Estimated by a model fitted to DFT

Task: estimate the ML-r²SCAN+rVV10 result for cubic YB6 (110) on an orthorhombic TiSi (001) substrate.
Answer: ideal work of separation 2.43 J/m2

Task: estimate the ML-r²SCAN+rVV10 result for Pmmn TaNi3(001) on P42/ncm AuBr(001) (remark: this method failed a lab check: work of separation).
Answer: ideal work of separation 0.91 J/m2

Task: estimate the ML-r²SCAN+rVV10 result for tetragonal Y2BiO2 (103) on an orthorhombic Sn2S3 (001) substrate (remark: this method failed a lab check: work of separation).
Answer: ideal work of separation 0.9 J/m2

Q: What does ML-r²SCAN+rVV10 give for P-3m1 BaMg2Bi2(10-11) on Fddd RuAl2(111)?
A: The ideal work of separation is 1.41 J/m2.

Q: What does ML-r²SCAN+rVV10 give for P4/mmm FePt(001) on P6422 TaSi2(0001)?
A: The ideal work of separation is 4.95 J/m2.

Q: What does ML-r²SCAN+rVV10 give for rhombohedral Ba3V2O8 (0001) on a rhombohedral Ba3P2O8 (0001) substrate?
A: The ideal work of separation is 1.28 J/m2.

Q: What does ML-r²SCAN+rVV10 give for cubic Mo3Ge (100) on a trigonal SrZn2P2 (0001) substrate (remark: this method failed a lab check: work of separation)?
A: The ideal work of separation is 2.33 J/m2.

Q: What does ML-r²SCAN+rVV10 give for hexagonal Co (0001) on a cubic BaNbO3 (111) substrate?
A: The ideal work of separation is 3.18 J/m2.

Q: What does ML-r²SCAN+rVV10 give for orthorhombic IrSi (010) on a cubic CoSi2 (111) substrate?
A: The ideal work of separation is 3.09 J/m2.

Task: estimate the ML-r²SCAN+rVV10 result for orthorhombic RuB2 (110) on an orthorhombic ZrSi (010) substrate.
Answer: ideal work of separation 3.41 J/m2

Task: estimate the ML-r²SCAN+rVV10 result for cubic Ba3SnO (100) on a tetragonal ThOS (001) substrate (remark: this method failed a lab check: work of separation).
Answer: ideal work of separation 1.23 J/m2

Task: estimate the ML-r²SCAN+rVV10 result for cubic Mo3Ge (100) on a tetragonal Nb5Si3 (100) substrate.
Answer: ideal work of separation 4.49 J/m2

Task: estimate the ML-r²SCAN+rVV10 result for cubic LiGa (111) on a rhombohedral Ga2O3 (0001) substrate (remark: this method failed a lab check: work of separation).
Answer: ideal work of separation 1.93 J/m2

Task: estimate the ML-r²SCAN+rVV10 result for tetragonal SrAu2O4 (100) on a trigonal CaMg2N2 (0001) substrate.
Answer: ideal work of separation 2.07 J/m2

Task: estimate the ML-r²SCAN+rVV10 result for tetragonal CuGaTe2 (103) on an orthorhombic Na2PtO2 (011) substrate.
Answer: ideal work of separation 0.62 J/m2

Q: What does ML-r²SCAN+rVV10 give for tetragonal Ta5Si3 (101) on a cubic ScNiBi (110) substrate (remark: this method failed a lab check: work of separation)?
A: The ideal work of separation is 2.68 J/m2.

Task: estimate the ML-r²SCAN+rVV10 result for cubic ScSe (100) on a tetragonal K2MgH4 (001) substrate (remark: this method failed a lab check: work of separation).
Answer: ideal work of separation 0.57 J/m2

Task: estimate the ML-r²SCAN+rVV10 result for cubic TiIr3 (110) on an orthorhombic CaNb2O6 (100) substrate (remark: this method failed a lab check: work of separation).
Answer: ideal work of separation 0.88 J/m2

Task: estimate the ML-r²SCAN+rVV10 result for P6/mmm BaAg5(11-21) on P63mc ZnO(11-20) (remark: this method failed a lab check: work of separation).
Answer: ideal work of separation 1.27 J/m2

Task: estimate the ML-r²SCAN+rVV10 result for trigonal Ta2N (0001) on an orthorhombic PbO (100) substrate (remark: this method failed a lab check: work of separation).
Answer: ideal work of separation 1.09 J/m2

Q: What does ML-r²SCAN+rVV10 give for cubic Ta3Al2C (100) on a tetragonal Ca4P2O (001) substrate (remark: this method failed a lab check: work of separation)?
A: The ideal work of separation is 1.68 J/m2.

Q: What does ML-r²SCAN+rVV10 give for cubic ZrCoBi (110) on a cubic TiPtGe (110) substrate?
A: The ideal work of separation is 4.13 J/m2.

Q: What does ML-r²SCAN+rVV10 give for Fm-3m Ag(110) on P-4m2 InGaSb2(100) [zincblende (110)] (remark: this method failed a lab check: work of separation)?
A: The ideal work of separation is 1.22 J/m2.

Q: What does ML-r²SCAN+rVV10 give for orthorhombic Pd3S (001) on a hexagonal Ti2GaC (0001) substrate?
A: The ideal work of separation is 4.45 J/m2.

Q: What does ML-r²SCAN+rVV10 give for rhombohedral Y2C (0001) on an orthorhombic Cu2MgSiS4 (010) substrate (remark: this method failed a lab check: work of separation)?
A: The ideal work of separation is 1.61 J/m2.

Q: What does ML-r²SCAN+rVV10 give for I4/mcm CuAl2(110) on I-42d SiO2(101) (remark: this method failed a lab check: work of separation)?
A: The ideal work of separation is 2.3 J/m2.

Q: What does ML-r²SCAN+rVV10 give for tetragonal ZrAl3 (001) on a tetragonal MgF2 (110) substrate (remark: this method failed a lab check: work of separation)?
A: The ideal work of separation is 0.67 J/m2.

Task: estimate the ML-r²SCAN+rVV10 result for tetragonal MnPt (001) on a hexagonal Ru (10-10) substrate.
Answer: ideal work of separation 4.84 J/m2

Task: estimate the ML-r²SCAN+rVV10 result for Ca (111) deposited on Al-terminated aluminium diboride-type AlB2 (0001) (remark: this method has passed no lab check, and failed one on pairs that react).
Answer: ideal work of separation 1.53 J/m2

Q: What does ML-r²SCAN+rVV10 give for Fm-3m Al(100) on Fm-3m ScSb(100)?
A: The ideal work of separation is 1.1 J/m2.

Q: What does ML-r²SCAN+rVV10 give for Pd(001) on ReB2(10−10) (rhenium diboride structure) (remark: this method has passed no lab check, and failed one on pairs that react)?
A: The ideal work of separation is 4.78 J/m2.

Task: estimate the ML-r²SCAN+rVV10 result for Pt (111) deposited on ζ-Fe2N-type V2C (111) (remark: this method has passed no lab check, and failed one on pairs that react).
Answer: ideal work of separation 4.55 J/m2